## Dy2O2(SnN2) (space group I-4m2)
ML-r²SCAN results
bulk modulus (K): 161 GPa

## CuP2Zn5 (space group I4/mmm)
ML-r²SCAN results
bulk modulus (K): 87 GPa

## Ba2IrHf8 (space group P4/mmm)
ML-r²SCAN results
bulk modulus (K): 49 GPa

## Mg2InSn (space group P2_1/m)
ML-r²SCAN results
bulk modulus (K): 45 GPa